Surrogate-model predictions

α-quartz SiO2, nearest-neighbor pair of antimony replacing a silicon atom and substitutional carbon on the oxygen sublattice / estimated HSE06 / energy released by the reaction C_O(+1) + Sb_Si(+1) → C_O–Sb_Si(+2) 0.97 eV
orthorhombic Si2N2O, nearest-neighbour pair of interstitial Cr and one P atom in place of a host Si atom / estimated HSE06 / binding energy for P_Si(+1) + Cr_i(+1) → P_Si–Cr_i(+2) -0.67 eV
hexagonal BN, In on the B sublattice as a nearest neighbour of substitutional Fe on the B site / estimated HSE06 / energy lowering upon pairing, Fe_B(0) + In_B(0) → Fe_B–In_B(0) 0.29 eV
C-type Sc2O3, nearest-neighbour pair of the F-on-O substitution and a single Sr atom replacing Sc / ML-estimated HSE06 / charge-conserving binding energy for F_O(-1) + Sr_Sc(-1) → F_O–Sr_Sc(-2) 0.17 eV
wurtzite BeO, Ti-on-Be substitution as a nearest neighbour of Ga on the Be sublattice / ML-HSE06 / energy released by the reaction Ga_Be(+1) + Ti_Be(+2) → Ga_Be–Ti_Be(+3) -1.47 eV
InGaZnO4 (space group P2/m), nearest-neighbour configuration of N at a site normally held by O and the As-on-O substitution, an ordered alloy / surrogate HSE06 / binding energy (positive if they attract) (Fermi level at the conduction band's bottom) -0.25 eV
4H-SiC (space group P63mc), Ag_Si-O_i complex / ML-HSE06 / binding energy for Ag_Si(-3) + O_i(0) → Ag_Si–O_i(-3) 0.32 eV
beta-Ga2O3, Cl in place of one O atom next to Y replacing a Ga atom / ML-estimated HSE06 / neutral complex dissociation energy -0.15 eV
silicon, Al_Si-Ga_Si complex / ML-HSE06 / binding energy of the -1 complex 0.19 eV
o-HfO2 (space group Pca21), 1NN complex of the Sn_Hf substitutional defect with the Sc-on-Hf substitution / estimated HSE06 / binding energy for E_F pinned at mid-gap 0.05 eV
diamond, P_C-Ti_C pair / estimated HSE06 / binding energy at E_F = the conduction band's bottom 0.94 eV
rutile GeO2, nearest-neighbor pair of a Ni interstitial and Cl on the O site / estimated HSE06 / energy lowering upon pairing, Cl_O(+1) + Ni_i(+2) → Cl_O–Ni_i(+3) -0.69 eV
wurtzite AlN, first-neighbour pair formed by a single Zr atom replacing Al and substitutional Mn on the Al site / surrogate HSE06 / binding energy (positive if they attract) (Mn_Al(+2) + Zr_Al(+1) → Mn_Al–Zr_Al(+3)) -1.02 eV
β-Si3N4, one Zr atom in place of a host Si atom as a nearest neighbour of substitutional Ge on the Si site / ML-HSE06 / binding energy (positive if they attract) (between neutral defects) -0.05 eV
cubic Y2O3, Ge_Y-Nb_Y pair / ML-predicted HSE06 / binding energy (positive if they attract) (between neutral defects) 1.79 eV
wurtzite GaN (space group P63mc), interstitial Ga next to interstitial H / ML-HSE06 / binding energy with pair and constituents neutral 2.5 eV
zinc-blende ZnSe (space group F-43m), N on Se's site next to Sn on Zn's site / ML-predicted HSE06 / energy released by the reaction N_Se(-1) + Sn_Zn(0) → N_Se–Sn_Zn(-1) 0.53 eV
CuAu-I ordered InGaAs2 (space group P-4m2), nearest-neighbor pair of a Cl_i interstitial and magnesium on the gallium site, an ordered alloy / estimated HSE06 / binding energy for all-neutral constituents 1.23 eV
rhombohedral LaAlO3, Cr interstitial beside a K_La substitution / estimated HSE06 / binding energy (positive if they attract) (Fermi level at mid-gap) 1.09 eV
fluorite CaF2, single Ca vacancy with Y at a site normally held by Ca as its nearest neighbour / estimated HSE06 / binding energy (positive if they attract) (Y_Ca(+1) + v_Ca(-1) → Y_Ca–v_Ca(0)) 0.59 eV
litharge-type SnO, N-on-O substitution adjacent to B occupying one Sn site / ML-predicted HSE06 / neutral binding energy 0.99 eV
HfZrO4 (space group Pc), Ca_Hf-La_Hf complex, an ordered alloy / ML-HSE06 / binding energy of the complex formed via Ca_Hf(-2) + La_Hf(-1) → Ca_Hf–La_Hf(-3) -0.28 eV
bixbyite In2O3, In_i defect directly beside Ta substituting for In / surrogate HSE06 / energy lowering upon pairing, Ta_In(+2) + In_i(+3) → Ta_In–In_i(+5) -1.78 eV
zinc-blende GaAs, F interstitial beside a Nb_Ga substitution / ML-HSE06 / complex binding energy, Nb_Ga(0) + F_i(-1) → Nb_Ga–F_i(-1) 0.36 eV
SiGe, ordered as zinc blende (the real alloy is random), complex of the O_Ge substitutional defect and a single Ge vacancy at nearest-neighbour separation / ML-HSE06 / binding energy for E_F pinned at mid-gap 1.77 eV
alpha-Al2O3 (space group R-3c), nearest-neighbour configuration of a single O interstitial and the Zn_Al substitutional defect / ML-HSE06 / binding energy of the -3 complex -0.52 eV
wurtzite ZnO, nearest-neighbour configuration of substitutional Cu on the Zn site and Fe at an interstitial site / estimated HSE06 / binding energy of the pair in charge state +2 0.57 eV
monoclinic ZrO2, N on O's site next to interstitial Cl / ML-predicted HSE06 / binding energy (positive if they attract) (Fermi level at the conduction band's bottom) 0.02 eV
zinc-blende GaP, nearest-neighbour pair of an extra Cr atom between lattice sites and Ca substituting for Ga / ML-predicted HSE06 / stabilization energy of the pair in Ca_Ga(-1) + Cr_i(0) → Ca_Ga–Cr_i(-1) 0.24 eV
MgO (space group Fm-3m), complex of the Sc-on-Mg substitution and the Hf_Mg substitutional defect at nearest-neighbour separation / ML-predicted HSE06 / defect-pair binding energy for Hf_Mg(0) + Sc_Mg(0) → Hf_Mg–Sc_Mg(0) 0.6 eV
bulk 2H-WSe2, P_Se-Cu_i pair / ML-predicted HSE06 / binding energy (positive if they attract) (between neutral defects) 1.89 eV
diamond-cubic Ge (space group Fd-3m), interstitial K in the first coordination shell of a single O interstitial / ML-estimated HSE06 / charge-neutral pair binding energy 0.39 eV